Calculated results with some random noise added

## cuprite cuprous oxide, interstitial Cl (Cl_i) diffusion, q = -1
approximate r²SCAN results
remark: The lowest form's or the saddle's largest moves, in the smaller cell and then in HSE06, add up to over 0.8 Å, so HSE06's value is less sure
migration barrier (in all three dimensions): 0.16 eV

## bcc molybdenum, migration of the Al_Mo–V_Mo pair
approximate r²SCAN results
migration barrier (in all three dimensions): 1.47 eV

## ordered crystalline IGZO, interstitial vanadium diffusion, q = +4, unpaired electrons: 1
approximate r²SCAN results
remark: In r2SCAN a form with the displaced host atom further from the guest, or the host further rearranged, lies up to 0.4 eV below the lowest compact form
migration barrier (along [0 1 0]): 1.47 eV

## wurtzite gallium nitride, interstitial Au (Au_i) diffusion, q = +1
approximate HSE06 results
migration barrier (within the (0 0 1) plane): 0.78 eV